# Estimates from a network trained on simulations for materials that may not exist

ML-r2SCAN gives Hf2SnGePd4 (Fm-3m) a compression modulus of 162 GPa. ML-r2SCAN gives RbTlGa2TcF17 (P4/nmm) a conduction-band effective mass of 8.5 m_0. ML-r2SCAN+U gives AlTl3Ga2O9 (Cc) a G-modulus of 46.6 GPa. ML-HSE06 predicts that Y15HfO24 (Cmm2) has a predicted energy band gap of 0.51 eV.